Estimates from a network trained on simulations for possibly hypothetical materials (not first-principles results)

compound, theory, interface energy E_int [J/m^2]
PdTe2/3C-SiC (110) stack, ML-r²SCAN, 1.88
NiB/AlSb (001) stack, ML-r²SCAN, 0.64
ScIn3/α-Ga2O3 (11-20) stack, ML-r²SCAN, -3.32
YGa6/AlAs (001) stack, ML-r²SCAN, 0.14
Ta3Sn/InAs (001) stack, ML-r²SCAN, 0.56
C49-TiSi2/AlN (10-10) stack, ML-r²SCAN, 2.07
VIr3/Si (111) stack, ML-r²SCAN, -0.24
Zr3In/CdSe (10-10) stack, ML-r²SCAN, -0.52
ZrNi2Ga/InAs (110) stack, ML-r²SCAN, 0.30
Eu on GaSb(001), ML-r²SCAN, -3.28
La2Sn5 on BeTe(001), ML-r²SCAN, -0.40
Ga/CdZnTe2 (110) stack, ML-r²SCAN, 0.54
IrSn/InAlP2 (001) stack, ML-r²SCAN, 0.69
PdSn on ZnS(110), ML-r²SCAN, 1.12
Ta2Si on BAs(110), ML-r²SCAN, 1.68
BePd/GaP (110) stack, ML-r²SCAN, 0.98
Zr2Ni/InAlAs2 (110) stack, ML-r²SCAN, -0.26
"ZrNi2Ga/Si (111) stack, with Mg segregation", ML-r²SCAN, -0.11
Re/ZnS (110) stack, ML-r²SCAN, 1.72
VH2 on Si(111), ML-r²SCAN, 0.96
PtIn2/Ge (110) stack, ML-r²SCAN, 0.83
C49-TiSi2/CdSe (0001) stack, ML-r²SCAN, 0.18
AuPb2/AlP (001) stack, ML-r²SCAN, 0.91
Mo2N/4H-SiC (0001) stack, ML-r²SCAN, 1.08